# Machine-learning estimates for real and hypothetical materials (not calculations)

Q: What does ML-DFT-r2SCAN give for TaCrI2O6F4 [P2]?
A: The ΔEf is -1.92 eV per atom.

Q: What does ML-r2SCAN+rVV10 with HSE06 band edges give for a rhombohedral SrCN2(01-12)/cubic Si(100) stack, lattice match 3?
A: The Ev(SrCN2) - Ev(Si) is -2.60 eV.

Task: estimate the ML-DFT-PBEsol result for the (010) surface of Mn12OZn12In4Ge16 [Pmma].
Answer: surface energy σ 1.11 J/m²

Q: What does ML-r2SCAN with HSE06 band edges give for O vacancy in CaZrCdO4 [P-1] (in the growth that favours it most) (remark: further charges may be stable)?
A: The formation energy (EF = Eg/2) is 0.92 eV.

Task: estimate the ML-DFT-r2SCAN result for Sr2Ti2Zn3CrAg7Ir2 [Cmcm].
Answer: unscreened plasma frequency 2.61 eV

Task: estimate the ML-r2SCAN+rVV10 with HSE06 band edges result for ML PbI2 supported on Ru(0001) (remark: this method failed a lab check).
Answer: Schottky barrier height for electrons 0.02 eV

Q: What does ML-r2SCAN+rVV10 give for a-ZnO–SnO2–In2O3–ZrO2 (41.3 mol% ZnO, 39.1 mol% SnO2, 8.7 mol% In2O3, 10.9 mol% ZrO2) (remark: a learned potential made the glass)?
A: The ΔEf is -1.92 eV per atom.

Task: estimate the ML-r2SCAN0 result for tristrontium silicate [P4/ncc] (remark: without LO-TO splitting).
Answer: ω_max(Γ) 1000 1/cm